Estimates, from a fitted model

# ML-estimated volume per atom [Å³]; ML-estimated enthalpy of formation from the elements [eV/atom]
Ge2Nb2U = 18.72 -0.55
ThAs0.47O1.53 = 16.83 -3.39
H2O6PTh = 11.79 -2.64
plutonium diselenide = 23.3 -1.62
Sm0.08U1.92CuAs2H24O24 = 10.13 -1.39
Ge12InO14U = 16.33 -1.56
B12F6H2O23U2 = 11.64 -2.71
Au4CsK3Mo4Np4O26 = 16.74 -2.17
As2Cs4O13U2 = 19.76 -2.49
P2Ru3Th = 15.75 -0.92
P21/c Ca3U2P4O20 = 13.63 -3.06
BrCsGeO5U = 20.9 -2.52
Ca0.8U0.2Co3 = 14.80 -0.05
F6MnRb3S6U = 21.7 -2.16
Ge2MnTh = 19.57 -0.59
Ca2O10P2U = 13.56 -3.14